Estimated by a model fitted to DFT

Calculations on Mn at an interstitial site adjacent to one Mo atom in place of a host Hf atom in monoclinic HfO2 (space group P21/c) with surrogate HSE06 yield a pair binding energy at total charge 0 of 0.48 eV.
Calculations on one Li atom in an interstitial position immediately neighbouring one Zr atom in place of a host Si atom in diamond cubic Si with estimated HSE06 yield a reaction energy gain for Zr_Si(0) + Li_i(+1) → Zr_Si–Li_i(+1) of 0.18 eV.